Machine-learning estimates, not calculations

diamond cubic Si (Fd-3m), Ag on Si's site next to Se on Si's site by surrogate hybrid DFT (HSE06) => binding energy (energy cost of separating the pair) for Ag<sub>Si</sub><sup>-</sup> + Se<sub>Si</sub><sup>+</sup> → (Ag<sub>Si</sub>–Se<sub>Si</sub>)<sup>0</sup> 2.13 eV
monoclinic HfO<sub>2</sub>, Ta<sub>Hf</sub>–P<sub>O</sub> by estimated hybrid DFT (HSE06) => binding energy (energy cost of separating the pair) for P<sub>O</sub><sup>3+</sup> + Ta<sub>Hf</sub><sup>+</sup> → (P<sub>O</sub>–Ta<sub>Hf</sub>)<sup>4+</sup> -0.37 eV
3C-SiC (F-43m), N<sub>i</sub>–Cu<sub>Si</sub> by surrogate hybrid DFT (HSE06) => binding energy (energy cost of separating the pair) for neutral defects 2.78 eV
ZnTe (F-43m), Li on Zn's site next to interstitial F by ML-estimated hybrid DFT (HSE06) (remark: shallow levels aren't counted) => (0/-) acceptor level above the valence band 0.59 eV
wurtzite BeO (P63mc), C on Be's site next to Te on O's site by ML-predicted hybrid DFT (HSE06) (remark: shallow levels aren't counted) => (2-/3-) triple acceptor level above the valence band 8.53 eV
InGaZnO<sub>4</sub> (P2/m), Mg<sub>In</sub>–Be<sub>Zn</sub>, ordered alloy phase by ML-hybrid DFT (HSE06) => binding energy (energy cost of separating the pair) for Be<sub>Zn</sub><sup>+</sup> + Mg<sub>In</sub><sup>0</sup> → (Be<sub>Zn</sub>–Mg<sub>In</sub>)<sup>+</sup> 0.14 eV
rock-salt MgO, diffusion of the Se<sub>O</sub>-Va<sub>O</sub> complex, doubly positive by ML-predicted hybrid DFT (HSE06) => migration barrier 2.88 eV
fluorite-type CaF<sub>2</sub>, diffusion of the Hf<sub>Ca</sub>-Va<sub>Ca</sub> complex, doubly negative by ML-predicted DFT (r2SCAN) => migration barrier 2.51 eV
monoclinic ZrO<sub>2</sub> (P2<sub>1</sub>/c), Be<sub>i</sub>–Si<sub>Zr</sub> by estimated hybrid DFT (HSE06) => binding energy (energy cost of separating the pair) for Si<sub>Zr</sub><sup>2-</sup> + Be<sub>i</sub><sup>0</sup> → (Si<sub>Zr</sub>–Be<sub>i</sub>)<sup>2-</sup> 1.32 eV
2H-WSe<sub>2</sub>, Sn<sub>W</sub>–Na<sub>W</sub> by ML-estimated hybrid DFT (HSE06) (remark: shallow levels aren't counted) => (0/-) acceptor level above the valence band 0.3 eV
α-quartz SiO<sub>2</sub>, Fe<sub>Si</sub>–As<sub>Si</sub> by surrogate hybrid DFT (HSE06) => binding energy (energy cost of separating the pair) for Fermi level in the middle of the gap 1.34 eV
wurtzite GaN (P6<sub>3</sub>mc), Sr<sub>Ga</sub>–Mn<sub>Ga</sub> by ML-hybrid DFT (HSE06) => binding energy (energy cost of separating the pair) for Mn<sub>Ga</sub><sup>+</sup> + Sr<sub>Ga</sub><sup>0</sup> → (Mn<sub>Ga</sub>–Sr<sub>Ga</sub>)<sup>+</sup> 1.13 eV
θ-Al<sub>2</sub>O<sub>3</sub> (C2/m), N<sub>i</sub>–Cl<sub>i</sub> by estimated hybrid DFT (HSE06) => binding energy (energy cost of separating the pair) for neutral defects 1.32 eV
rutile GeO<sub>2</sub> (P4<sub>2</sub>/mnm), Sc<sub>Ge</sub>–La<sub>Ge</sub> by ML-predicted hybrid DFT (HSE06) => binding energy (energy cost of separating the pair) for La<sub>Ge</sub><sup>+</sup> + Sc<sub>Ge</sub><sup>+</sup> → (La<sub>Ge</sub>–Sc<sub>Ge</sub>)<sup>2+</sup> 1.08 eV
anatase (TiO<sub>2</sub>), Va<sub>O</sub>–La<sub>Ti</sub> by estimated hybrid DFT (HSE06) => binding energy (energy cost of separating the pair) for La<sub>Ti</sub><sup>0</sup> + Va<sub>O</sub><sup>2+</sup> → (La<sub>Ti</sub>–Va<sub>O</sub>)<sup>2+</sup> 0.21 eV
2H-WS<sub>2</sub>, Mo<sub>W</sub>–Ca<sub>W</sub> by ML-estimated hybrid DFT (HSE06) => binding energy (energy cost of separating the pair) for Ca<sub>W</sub><sup>2-</sup> + Mo<sub>W</sub><sup>0</sup> → (Ca<sub>W</sub>–Mo<sub>W</sub>)<sup>2-</sup> -0.13 eV
bixbyite In2O3 (Ia-3), C on O's site next to Sr on In's site by ML-hybrid DFT (HSE06) => binding energy (energy cost of separating the pair) for C<sub>O</sub><sup>4+</sup> + Sr<sub>In</sub><sup>-</sup> → (C<sub>O</sub>–Sr<sub>In</sub>)<sup>3+</sup> 1.72 eV
HfZrO4 (Pc), W on Hf's site next to a vacancy of Hf, an ordered alloy by ML-predicted hybrid DFT (HSE06) => binding energy (energy cost of separating the pair) for W<sub>Hf</sub><sup>2+</sup> + Va<sub>Hf</sub><sup>4-</sup> → (W<sub>Hf</sub>–Va<sub>Hf</sub>)<sup>2-</sup> 1.86 eV
monoclinic Ga<sub>2</sub>O<sub>3</sub>, Ga<sub>i</sub>–La<sub>Ga</sub> by ML-hybrid DFT (HSE06) (remark: shallow levels aren't counted) => (3+/+) transition level above the valence band 3.62 eV
Si<sub>2</sub>N<sub>2</sub>O (Cmc2<sub>1</sub>), Hf<sub>Si</sub>–F<sub>O</sub> by estimated hybrid DFT (HSE06) => binding energy (energy cost of separating the pair) for F<sub>O</sub><sup>+</sup> + Hf<sub>Si</sub><sup>0</sup> → (F<sub>O</sub>–Hf<sub>Si</sub>)<sup>+</sup> 0.78 eV
cuprite (Cu<sub>2</sub>O), Ni<sub>i</sub>–Zn<sub>Cu</sub> by ML-estimated hybrid DFT (HSE06) => binding energy (energy cost of separating the pair) for Zn<sub>Cu</sub><sup>-</sup> + Ni<sub>i</sub><sup>0</sup> → (Zn<sub>Cu</sub>–Ni<sub>i</sub>)<sup>-</sup> 0.36 eV
zinc-blende ZnS, H<sub>i</sub>–Sr<sub>Zn</sub> by ML-hybrid DFT (HSE06) => binding energy (energy cost of separating the pair) for neutral defects 0.19 eV
diamond-cubic Ge, interstitial Cl (Cl<sub>i</sub>) diffusion, singly negative by ML-estimated hybrid DFT (HSE06) => migration barrier 1.28 eV
zincite (ZnO), F<sub>i</sub>–N<sub>O</sub> by ML-estimated hybrid DFT (HSE06) => binding energy (energy cost of separating the pair) for Fermi level at the conduction band minimum -0.55 eV